Values estimated by a neural network for real and hypothetical materials:

[ML-HSE06 hybrid DFT] LuNbO4 (P2/c): formation energy = -3.28 eV atom⁻¹
[ML-r2SCAN meta-GGA] MnRh4H2 (R-3m): formation energy = -0.13 eV atom⁻¹
[ML-r²SCAN+rVV10] In24GeBi22Te (P4mm): formation energy = -0.03 eV atom⁻¹
[ML-r2SCAN meta-GGA] NiCu9Au2 (P-1): formation energy = 0.01 eV atom⁻¹
[ML-r²SCAN+rVV10] Cs3CdSe6S2 (F-43m): formation energy = -0.76 eV atom⁻¹
[ML-r2SCAN meta-GGA] ScRu4ZnGa2 (P4/mmm): formation energy = -0.33 eV atom⁻¹
[ML-r²SCAN+rVV10] Tl5Ag5Bi4As6S20 (P3): formation energy = -0.32 eV atom⁻¹
[ML-r2SCAN meta-GGA] Sr2Ge3 (Cmcm): formation energy = -0.57 eV atom⁻¹